YbBeMoOF7 (space group P21/m)
functional: ML-DFT-HSE06
clamped-ion dielectric permittivity ε(∞): 2.69

tetragonal aluminum chromium sulfide (Al2CrS4) (space group I-4)
functional: ML-r²SCAN and r²SCAN+rVV10
clamped-ion dielectric permittivity ε(∞): 5.00

orthorhombic calcium zinc titanium oxide (Ca2ZnTiO5) (space group Pnma)
functional: ML-DFT-r2SCAN
electronic part of the relative permittivity at the r²SCAN level: 4.36

Ba2CrNpO6 (space group Fm-3m)
functional: ML-r²SCAN+U and PBEsol+U
clamped-ion dielectric permittivity ε(∞): 6.00

SrSc2Hf4S12 (space group P-31m)
functional: ML-DFT-HSE06
clamped-ion dielectric permittivity ε(∞): 5.76

monoclinic Ba2Bi2O2Se3 (space group C2/m)
functional: ML-r²SCAN and r²SCAN+rVV10
clamped-ion dielectric permittivity ε(∞): 8.3

triclinic K2Na6Ni3Se4S15 (space group P-1)
functional: ML-DFT-HSE06
clamped-ion dielectric permittivity ε(∞): 4.68

V4Si3GeN4O20 (space group C2/c)
functional: ML-DFT-HSE06
clamped-ion dielectric permittivity ε(∞): 3.28

tetragonal magnesium beryllium sulfide (Mg3BeS4) (space group I-42m)
functional: ML-DFT-r2SCAN
electronic part of the relative permittivity at the r²SCAN level: 4.07

triclinic Tl2RuBr2F4 (space group P-1)
functional: ML-DFT-HSE06
clamped-ion dielectric permittivity ε(∞): 3.84

orthorhombic Mg2ZnSeS2 (space group Cmc2_1)
functional: ML-DFT-HSE06
clamped-ion dielectric permittivity ε(∞): 4.32

triclinic lanthanum yttrium oxide (La3Y5O12) (space group P-1)
functional: ML-r²SCAN0
clamped-ion dielectric permittivity ε(∞): 3.47